These calculated values have been blurred a little, so none is exact

approximate HSE06 gives N substituting for O adjacent to one Ge atom in place of a host Zr atom in monoclinic ZrO2 (remark: the host may rearrange around Ge_Zr–N_O(+7); Ge_Zr–N_O(+7) may not be converged) a complex binding energy for total charge +7 of 1.88 eV.